These calculated values have been blurred a little, so none is exact

When a B_Si substitution next to a Mn_i interstitial in diamond cubic Si is calculated with approximate HSE06, the binding energy (positive if they attract) (B_Si(-1) + Mn_i(+2) → B_Si–Mn_i(+1)) is 1.49 eV. When the Cl_O-H_i complex in α-Al2O3 (R-3c) is calculated with approximate HSE06 (remark: a lower state of Cl_O–H_i(+3) may be missing), the binding energy (positive if they attract) (Cl_O(+1) + H_i(+1) + h⁺ → Cl_O–H_i(+3)) is 1.04 eV. We ran approximate HSE06 on a nearest-neighbor pair of a H atom at an interstitial site and a vacancy on the Si site in SiGe, ordered as zinc blende (the real alloy is random) and found that its complex binding energy for total charge +1 is 1.65 eV. When Si on B's site next to Si on B's site in hexagonal BN is calculated with approximate HSE06, the binding energy with the Fermi level at the valence band's top is -0.72 eV. We ran approximate HSE06 on N at an O site beside a Mg_Zr substitution in baddeleyite (ZrO2) and found that its defect-pair binding energy for Mg_Zr(-2) + N_O(-1) → Mg_Zr–N_O(-3) is -0.54 eV. When the Ge-on-Ga substitution adjacent to Ge at a site normally held by Ga in wurtzite GaN is calculated with approximate HSE06, the E_B (neutral) is 0.03 eV. When an aluminum atom occupying a zinc site paired with aluminum on the zinc site in cubic ZnSe is calculated with approximate HSE06, the binding energy of the pair in charge state +2 is -0.57 eV. We ran approximate HSE06 on Zr on Ga's site next to interstitial O in monoclinic Ga2O3 and found that its reaction energy gain for Zr_Ga(+1) + O_i(-2) → Zr_Ga–O_i(-1) is 2.09 eV. When interstitial F beside substitutional Sn on the In sublattice in InGaZnO4 (P2/m) (an ordered alloy) is calculated with approximate HSE06 (remark: Sn_In–F_i(0) is lower with its parts further apart; Sn_In–F_i can rearrange into a lower defect; F_i can rearrange into a lower defect), the E_B (neutral) is 2.16 eV. We ran approximate HSE06 on a H atom at an interstitial site paired with an O_i interstitial in hexagonal La2O3 and found that its binding energy associated with H_i(+1) + O_i(0) → H_i–O_i(+1) is -0.25 eV. We ran approximate HSE06 on substitutional Ge on the In site in the first coordination shell of Ga substituting for In in c-In2O3 and found that its energy released by the reaction Ga_In(0) + Ge_In(+1) → Ga_In–Ge_In(+1) is -0.54 eV. When a C_N substitution paired with an O atom at an interstitial site in beta-Si3N4 (P63/m) is calculated with approximate HSE06, the binding energy (positive if they attract) (Fermi level at the valence band's top) is 2.7 eV. We ran approximate HSE06 on a nearest-neighbor pair of P at a Si site and B on the Si site in hafnon (HfSiO4) (remark: some electrons of B_Si–P_Si(-4) may be the host's own; B_Si–P_Si(-4) may not be converged; some electrons of P_Si(-3) may be the host's own) and found that its binding energy for B_Si(-1) + P_Si(-3) → B_Si–P_Si(-4) is -0.49 eV. When the C-on-O substitution paired with N at a site normally held by O at nearest-neighbour distance in monoclinic HfO2 (P21/c) is calculated with approximate HSE06 (remark: a level of C_O–N_O may be missing), the complex binding energy, C_O(-2) + N_O(-1) → C_O–N_O(-3) is -0.58 eV. When the O interstitial paired with one W atom in place of a host Hf atom at nearest-neighbour distance in HfZrO4 (Pc) (an ordered alloy) is calculated with approximate HSE06, the binding energy (attraction positive) for W_Hf(+2) + O_i(0) → W_Hf–O_i(+2) is -0.23 eV. When the Ti-on-Si substitution directly beside an empty Si lattice site in 4H-SiC (P63mc) is calculated with approximate HSE06 (remark: Ti_Si–v_Si(-4) may not be converged; Ti_Si–v_Si can rearrange into a lower defect; v_Si can rearrange into a lower defect), the charge-conserving binding energy for Ti_Si(-1) + v_Si(-3) → Ti_Si–v_Si(-4) is 0.06 eV. We ran approximate HSE06 on the Ge_C-H_i complex in diamond and found that its binding energy (positive if they attract) (Ge_C(0) + H_i(-1) → Ge_C–H_i(-1)) is -0.68 eV. When Ga on As's site next to Te on As's site in zinc-blende GaAs is calculated with approximate HSE06, the defect-pair binding energy for Ga_As(0) + Te_As(+1) → Ga_As–Te_As(+1) is 0 eV. We ran approximate HSE06 on a nearest-neighbor pair of a vacancy on the boron site and a missing arsenic atom in zinc-blende BAs (remark: v_As–v_B(-1) can rearrange into a lower defect; v_As–v_B can rearrange into a lower defect; v_As(0) can rearrange into a lower defect) and found that its binding energy for v_As(0) + v_B(-1) → v_As–v_B(-1) is 2.77 eV. We ran approximate HSE06 on fluorine in place of one oxygen atom next to a Na_Sn substitution in alpha-SnO (P4/nmm) and found that its binding energy (positive if they attract) (between neutral defects) is 1.2 eV. When a nearest-neighbor pair of Ga at a Cd site and a Cl atom occupying a Te site in zinc-blende CdTe is calculated with approximate HSE06, the binding energy (positive if they attract) (between neutral defects) is 0.46 eV. When the F_O-Sn_Si complex in α-quartz SiO2 is calculated with approximate HSE06 (remark: the host may rearrange around F_O(0)), the binding energy (positive if they attract) (between neutral defects) is 2.19 eV. We ran approximate HSE06 on the V_O-V_O complex in rhombohedral perovskite LaAlO3 and found that its binding energy (positive if they attract) (v_O(0) + v_O(0) → v_O–v_O(0)) is 0.18 eV. When the N monovacancy in the first coordination shell of one H atom in an interstitial position in wurtzite AlN (P63mc) is calculated with approximate HSE06, the binding energy with the Fermi level at the conduction band's bottom is 0.37 eV. When the C_Ge-F_i pair in diamond-cubic Ge (Fd-3m) is calculated with approximate HSE06, the binding energy for all-neutral constituents is -0.16 eV. We ran approximate HSE06 on the 1NN complex of H at an interstitial site with a single O atom replacing P in zinc-blende GaP and found that its complex binding energy with E_F at mid-gap is 1.47 eV. We ran approximate HSE06 on a nearest-neighbor pair of a H atom at an interstitial site and Li in place of one Zn atom in wurtzite ZnO (P63mc) (remark: Li_Zn probably holds its hole too weakly here) and found that its fixed-charge binding energy (q = 0) is 1.11 eV. We ran approximate HSE06 on a complex of Sn on the In site and the P vacancy in zinc-blende InP and found that its pair binding energy at total charge +2 is 0.48 eV. When one Sc atom in place of a host Ti atom next to the Sr monovacancy in tetragonal SrTiO3 is calculated with approximate HSE06 (remark: sensitive to the host's soft mode; the perfect host can distort, which the reference lacks), the association energy for Sc_Ti(-1) + v_Sr(-2) → Sc_Ti–v_Sr(-3) is -0.1 eV. When P on Se's site next to a vacancy of Se in 2H-WSe2 is calculated with approximate HSE06, the fixed-charge binding energy for P_Se(0) + v_Se(0) → P_Se–v_Se(0) is 0.32 eV. When Al on Sn's site next to Ta on Sn's site in rutile SnO2 (P42/mnm) is calculated with approximate HSE06, the binding energy, neutral complex from neutral partners is 2.14 eV. We ran approximate HSE06 on the O vacancy paired with interstitial H in orthorhombic Si2N2O and found that its equilibrium binding energy at the conduction band's bottom is 0.1 eV.